ML-r²SCAN predicts that a pair of Ni_W and W_Ni antisite defects in WNiSi2 (space group #194) (charge: 0) has an E_f (close antisite pair) of 2.32 eV. ML-r²SCAN gives a pair of Ag_In and In_Ag antisite defects in AgInS2 (silver indium disulfide) (space group #122) (charge: 0) an E_f (close antisite pair) of 1.21 eV. ML-r²SCAN+U predicts that Ta and Li on each other's sites in LiTaO3 (space group R3m) (charge: 0) has an E_f (close antisite pair) of 2.17 eV. ML-r²SCAN predicts that a pair of Rh_Ga and Ga_Rh antisite defects in RhGa2 (space group #64) (charge: 0) has an E_f (close antisite pair) of 1.94 eV. ML-r²SCAN predicts that a pair of Si_K and K_Si antisite defects in KScSi2O6 (space group #15) (charge: 0) has an E_f (close antisite pair) of 6.78 eV. ML-r²SCAN gives a pair of Tl_Cu and Cu_Tl antisite defects in CuTl2Se4 (space group #227) (charge: 0) an E_f (close antisite pair) of 0.47 eV. ML-r²SCAN gives a pair of In_Ga and Ga_In antisite defects in ordered Ga1.5In0.5O3 (space group #2) (charge: 0) an E_f (close antisite pair) of 0.17 eV. ML-r²SCAN predicts that a pair of Ca_Te and Te_Ca antisite defects in Ca3TeO6 (tricalcium tellurate) (space group #14) (charge: 0) has an E_f (close antisite pair) of 5.81 eV. ML-r²SCAN gives Al and Rh on each other's sites in Rh3AlC (space group R-3m) (charge: 0) an E_f (close antisite pair) of 2.44 eV. ML-r²SCAN gives Mg and Zn on each other's sites in Ba2Mg12Zn7 (space group P-6) (charge: 0) an E_f (close antisite pair) of 0.15 eV. ML-r²SCAN gives Te and Si on each other's sites in SiTeO5 (space group I-4) (charge: 0) an E_f (close antisite pair) of 3.34 eV. ML-r²SCAN+rVV10 gives a pair of In_Sr and Sr_In antisite defects in Sr2In (space group #139) (charge: 0) an E_f (close antisite pair) of 1.96 eV.